Estimated by a model fitted to DFT

* film of hexagonal AuSn(10-11) on NaCl-type TbTe(100): ML-estimated r2SCAN+rVV10 work per unit area to separate the interface into two free surfaces 1.35 J m⁻²
* film of tetragonal TiSb2(101) on rhombohedral RbTmO2(10-11): ML-estimated r2SCAN+rVV10 (remark: this method failed a lab check: work of separation) work per unit area to separate the interface into two free surfaces 1.05 J m⁻²
* film of hexagonal Cd(0001) on NiAs-type RhTe(10-10): ML-estimated r2SCAN+rVV10 work per unit area to separate the interface into two free surfaces 1.01 J m⁻²
* film of rhombohedral Sb2Te2Se(0001) on K2NiF4-type Ba2ZrS4(001): ML-estimated r2SCAN+rVV10 work per unit area to separate the interface into two free surfaces 0.33 J m⁻²
* film of hexagonal Cr2AlC(0001) on rhombohedral La4Ti3O12(0001): ML-estimated r2SCAN+rVV10 (remark: this method failed a lab check: work of separation) work per unit area to separate the interface into two free surfaces 1.67 J m⁻²
* film of cubic ScAl3(110) on cubic CaSe(100): ML-estimated r2SCAN+rVV10 (remark: this method failed a lab check: work of separation) work per unit area to separate the interface into two free surfaces 0.62 J m⁻²
* NiAl(110) on top of Li2CO3(001): ML-estimated r2SCAN+rVV10 (remark: this method failed a lab check: a work of adhesion's change between two substrates) reversible work per unit area to separate the interface into two free surfaces 0.39 J m⁻²
* film of tetragonal LuPO4(110) on palmierite-type Ba3V2O8(0001): ML-estimated r2SCAN+rVV10 work per unit area to separate the interface into two free surfaces 0.75 J m⁻²
* film of orthorhombic TiGe2(010) on hexagonal YGa2(0001): ML-estimated r2SCAN+rVV10 work per unit area to separate the interface into two free surfaces 2.62 J m⁻²
* CoAl(110) on top of MgB2(10−11): ML-estimated r2SCAN+rVV10 (remark: this method has passed no lab check, and failed one on pairs that react) reversible work per unit area to separate the interface into two free surfaces 3.32 J m⁻²
* Pm-3m MgPd(111) on P-3m1 Mg3Sb2(0001): ML-estimated r2SCAN+rVV10 (remark: this method failed a lab check: work of separation) work per unit area to separate the interface into two free surfaces 2.38 J m⁻²
* film of orthorhombic AlGaN2(010) [wurtzite (10-10)] on monoclinic BiVO4(110): ML-estimated r2SCAN+rVV10 work per unit area to separate the interface into two free surfaces 1.04 J m⁻²
* film of cubic Nb3Al2C(110) on wolframite-type ZnWO4(010): ML-estimated r2SCAN+rVV10 (remark: this method failed a lab check: work of separation) work per unit area to separate the interface into two free surfaces 1.75 J m⁻²
* film of half-Heusler NdPdBi(100) on SiO2(001) [I-42d]: ML-estimated r2SCAN+rVV10 work per unit area to separate the interface into two free surfaces 1.95 J m⁻²
* film of rhombohedral LiRhO2(10-14) on tetragonal MgSiAs2(001): ML-estimated r2SCAN+rVV10 work per unit area to separate the interface into two free surfaces 1.75 J m⁻²
* film of cubic LuS(100) on cubic ScNiSb(100): ML-estimated r2SCAN+rVV10 (remark: this method failed a lab check: work of separation) work per unit area to separate the interface into two free surfaces 1.46 J m⁻²